Surrogate-model predictions

We ran ML-predicted HSE06 on the nearest-neighbour pair of substitutional C on the Hf site and the Cr interstitial in monoclinic HfO2 in P21/c and found that its binding energy (positive if they attract) (C_Hf(-1) + Cr_i(0) → C_Hf–Cr_i(-1)) is 2.75 eV. We ran surrogate HSE06 on a complex of Na occupying one Si site and Zn occupying one Si site at nearest-neighbour separation in 4H-SiC and found that its binding energy (positive if they attract) (Na_Si(-3) + Zn_Si(-2) → Na_Si–Zn_Si(-5)) is -2.33 eV.